Machine-learning estimates, not calculations

ML-predicted HSE06 run on monoclinic HfO2 (space group P21/c), substitutional B on the Hf sublattice paired with a Li_i interstitial (remark: shallow levels aren't counted) finished: +1/0 level relative to the VBM = 0.78 eV
surrogate HSE06 run on 4H-SiC, Si at a C site next to Zn replacing a C atom finished: complex binding energy for total charge +2 = 1.22 eV
surrogate HSE06 run on HfZrO4 (space group Pc), single Y atom replacing Hf paired with the O interstitial at nearest-neighbour distance, an ordered alloy (remark: shallow levels aren't counted) finished: transition level above valence band (+2/+1) = 0.57 eV
surrogate HSE06 run on β-Si3N4, +3 state of Mn in interstitial configuration finished: rate-limiting migration barrier = 0.25 eV
ML-HSE06 run on bixbyite In2O3 (space group Ia-3), Ca at a site normally held by In as a nearest neighbour of Na on the In sublattice (remark: shallow levels aren't counted) finished: ε(0/-1) above the valence band maximum = 1.16 eV
ML-estimated r2SCAN run on Y2O3, Co atom at an interstitial site carrying total charge +3, bixbyite finished: migration barrier = 1.79 eV
estimated r2SCAN run on C (space group Fd-3m), La migration by the vacancy mechanism, diamond-cubic, on C's site, paired with a vacancy of C, charge 0 finished: migration barrier = 9.68 eV
estimated DFT (r2SCAN) run on diamond-cubic Ge, diffusion of Ge-site vanadium via Ge vacancies, doubly positive finished: migration barrier = 1.43 eV
ML-HSE06 run on bulk 2H-WSe2, S on Se's site next to Zr on W's site finished: binding energy of the neutral pair = 0.21 eV
ML-estimated HSE06 run on wurtzite AlN, nearest-neighbour pair of Fe substituting for Al and the S_N substitutional defect finished: binding energy evaluated at mid-gap = 0.6 eV
surrogate HSE06 run on wurtzite ZnO, nearest-neighbour pair of In on the Zn sublattice and C on the O sublattice finished: E_B (neutral) = 1.47 eV
surrogate HSE06 run on diamond cubic Si (space group Fd-3m), Cr_i-Fe_i pair finished: binding energy of the pair in charge state +2 = 0.14 eV
ML-estimated HSE06 run on hexagonal La2O3, 1NN complex of substitutional Ga on the O site with a single Si atom replacing La finished: neutral-state association energy = 3.4 eV
ML-HSE06 run on wurtzite GaN, first-neighbour pair formed by the Hf-on-Ga substitution and one Na atom in place of a host Ga atom finished: binding energy (positive if they attract) (Hf_Ga(+1) + Na_Ga(0) → Hf_Ga–Na_Ga(+1)) = 0.33 eV
estimated r2SCAN run on TiO2, Sb on interstitial sites, q = +3, rutile finished: long-range migration barrier = 1.46 eV
ML-estimated HSE06 run on beta-Ga2O3 (space group C2/m), Cl_O-Nb_Ga pair (remark: shallow levels aren't counted) finished: +2/+1 charge-state transition energy above the VBM = 3.01 eV
ML-estimated HSE06 run on cubic BN, Sn in place of one B atom beside substitutional Hf on the B sublattice finished: binding energy (positive if they attract) (between neutral defects) = 1.66 eV
ML-HSE06 run on α-quartz SiO2, first-neighbour pair formed by Ca at a site normally held by Si and O occupying one Si site (remark: shallow levels aren't counted) finished: thermodynamic -2/-4 level above the valence band = 6.53 eV
ML-HSE06 run on quartz-type GeO2, Si-on-Ge substitution in the first coordination shell of the Mg-on-Ge substitution finished: binding energy of the pair in charge state -2 = 0.14 eV
estimated r2SCAN run on CdTe (space group F-43m), substitutional C on the Te sublattice diffusing with a Te vacancy carrying total charge -2, zinc-blende finished: migration barrier = 1.77 eV
ML-HSE06 run on corundum (Al2O3), nearest-neighbour pair of Ga at a site normally held by Al and one S atom in place of a host O atom finished: pair binding energy at total charge 0 = 0.31 eV
ML-HSE06 run on GaP (space group F-43m), Ge atom at an interstitial site [0], zinc-blende finished: activation energy for migration = 0.8 eV
surrogate HSE06 run on litharge-type SnO, vacant O site beside Fe in place of one Sn atom finished: binding energy with pair and constituents neutral = 0.16 eV
estimated HSE06 run on monoclinic ZrO2 (space group P21/c), nearest-neighbor pair of a Na interstitial and Sr substituting for Zr finished: stabilization energy of the pair in Sr_Zr(-2) + Na_i(+1) → Sr_Zr–Na_i(-1) = 0.6 eV
surrogate HSE06 run on rutile SnO2, nearest-neighbor pair of substitutional Y on the Sn sublattice and a Mg atom occupying a Sn site finished: charge-conserving binding energy for Mg_Sn(-2) + Y_Sn(-1) → Mg_Sn–Y_Sn(-3) = -0.73 eV
ML-estimated HSE06 run on In0.5Ga0.5As, with In and Ga in alternate (001) planes (the real alloy is mostly random), Y atom occupying an In site beside Ti replacing a Ga atom finished: charge-conserving binding energy for Ti_Ga(+1) + Y_In(0) → Ti_Ga–Y_In(+1) = 0.01 eV
ML-predicted HSE06 run on zinc-blende SiGe (space group F-43m), In on Si's site next to Mg on Ge's site, an ordered alloy finished: neutral-state association energy = 0.82 eV
ML-HSE06 run on zinc-blende InP, Cl replacing a P atom paired with N replacing a P atom finished: pair binding energy for a Fermi level at the conduction band's bottom = 0.27 eV
estimated HSE06 run on cubic Sc2O3, extra, interstitial H atom beside a Cl_i interstitial finished: pair binding energy at total charge -2 = 0.06 eV
ML-predicted HSE06 run on CaF2 (space group Fm-3m), beryllium on the calcium site paired with a phosphorus atom occupying a fluorine site finished: energy released by the reaction Be_Ca(0) + P_F(-2) → Be_Ca–P_F(-2) = 1.92 eV